Machine-learning estimates, not calculations

HfO₄Zr (space group #7), Mn–Al complex (Mn_Zr–Al_Hf), ordered alloy; surrogate HSE06; binding energy (positive if they attract) (Al_Hf(-1) + Mn_Zr(0) → Al_Hf–Mn_Zr(-1)): 0.24 eV